ML estimates for materials that may not exist.

## Ba₂AgZn₃Ni₄ (No. 115), Ag and Zn on each other's sites, charge: 0
ML-r²SCAN results
energy to exchange two nearby atoms: -0.16 eV

## SiO₂-Sc₂O₃-Ta₂O₅ glass (molar ratio 56.1:23:20.9)
an ML model of a learned potential results
density: 4.35 g/cm³